Neural-network predictions for known or invented materials

According to ML-r2SCAN, Ta4PdN2 [Cmcm] has a reflectivity at 650 nm of 57 %.